Properties predicted by machine learning for real and hypothetical materials

ML-r²SCAN gives Re4As6Se3 (space group R3m) (remark: without LO-TO splitting) a highest phonon wavenumber at q = 0 (without LO–TO splitting) of 311 1/cm.
ML-r²SCAN gives LiFeSiO₄ (space group P4̄m2) (remark: without LO-TO splitting) a highest phonon wavenumber at q = 0 (without LO–TO splitting) of 974 1/cm.
ML-r2SCAN+rVV10 gives ZnC₆H₂O₄Cl₂·2H₂O (space group P1̄) (remark: without LO-TO splitting) a highest phonon wavenumber at q = 0 (without LO–TO splitting) of 3486 1/cm.
ML-r2SCAN+U predicts that CoTiO₂ (space group Imma) has a formation energy from the elements of -2.2 eV/atom.
ML-r2SCAN+rVV10 gives melt-quenched amorphous 28TiO₂-28CaO-27HfO₂-17PbO (mol%) (remark: a learned potential made the glass) a formation energy E_f of -3.2 eV/atom.
ML-r2SCAN+rVV10 with HSE06 band edges gives Pm-3m RbAu(110) on P-4m2 CdZnTe2(100) [zincblende (110)] an E_v(film) - E_v(substrate) of 0.3 eV.
ML-r²SCAN gives a-Co₇₁Si₁₆Fe₁₃ (remark: a learned potential made the glass) a formation energy E_f of 0.0 eV/atom.
ML-r²SCAN gives Y₃Rh₂Au (space group P3̄m1) a bulk modulus of 110 GPa.